Surrogate-model predictions for materials that may not exist:

| formula | symmetry | functional | resistivity at 300 K [μΩ cm] |
|---|---|---|---|
| CoGeIn3NaTb | I4mm, no. 107 | ML-r²SCAN | 44.0 |
| FeNiPd3 | Cm, no. 8 | ML-PBEsol | 4.8 |
| Fe4Mg5Pd5Rh4 | I4/mmm, no. 139 | ML-PBEsol | 9.6 |
| ordered Mg0.5Zn0.5Ag | P6_3/mmc, no. 194 | ML-r²SCAN | 6.1 |
| Mo2CoB2 | P4/mbm | ML-PBEsol | 32.2 |
| Ru3AgN | Cmcm | ML-PBEsol | 31.0 |
| AlErFeNi4 | Pm-3m, no. 221 | ML-r²SCAN | 26.4 |
| HfZnZr | I4mm, no. 107 | ML-r²SCAN | 35.7 |
| Al2BFe8Ge6 | P4_2/mnm, no. 136 | ML-r²SCAN | 71 |
| N6Sc8Zr | R-3, no. 148 | ML-r²SCAN | 23.4 |
| OPd | Pmmm, no. 47 | ML-r²SCAN | 19.5 |
| Li4Lu4S7Tl2 | P-3m1, no. 164 | ML-r²SCAN | 51 |
| Cu4Ga7Ni4Pd8Pr7 | P-62m, no. 189 | ML-r²SCAN | 54 |
| rock-salt AsTh | - | ML-PBEsol | 14.0 |
| GeTi2Zn3 | Fd-3m, no. 227 | ML-r²SCAN | 81 |
| Nb2Fe3Ga | P63/mmc | ML-r²SCAN | 86 |
| Al4Ba4Cu2PdPt | I4/mmm, no. 139 | ML-r²SCAN | 50 |
| HfV9 | Cmmm, no. 65 | ML-r²SCAN | 66 |
| Ga4Mg7Sr3 | C2/m, no. 12 | ML-r²SCAN | 40.0 |
| Ca3Ge | Pm-3m | ML-r²SCAN | 72 |
| Ni2Rh5Ru | I4/mmm, no. 139 | ML-PBEsol | 10.1 |
| Bi4Ir3Se2O12 | Pmm2 | ML-r²SCAN | 73 |
| Al10Mo7N28U7 | Cmmm, no. 65 | ML-PBEsol | 91 |
| AlIn2Mg3 | Cmmm, no. 65 | ML-PBEsol | 5.9 |